Predictions of a model fitted to DFT:

We ran ML-r²SCAN on HfW (Pm-3m) and found that its bulk modulus is 186 GPa.

We ran ML-r²SCAN on LaMg2Cu (Cmcm) and found that its bulk modulus is 47.4 GPa.

We ran ML-r²SCAN+rVV10 on Cu6Cd3As4S12 (I-4) and found that its bulk modulus is 69 GPa.

We ran ML-r²SCAN on MnNiIr6 (P4/mmm) and found that its bulk modulus is 306 GPa.

When MnMoSe4 (P-1) is calculated with ML-r²SCAN+rVV10, the bulk modulus is 35.4 GPa.

We ran ML-r²SCAN on La2Ni3AuSi4 (P-4m2) and found that its bulk modulus is 130 GPa.

We ran ML-PBEsol on La2Rh4Al3 (Cmce) and found that its bulk modulus is 127 GPa.

When Mg2NiSn3 (R-3m) is calculated with ML-r²SCAN, the bulk modulus is 64 GPa.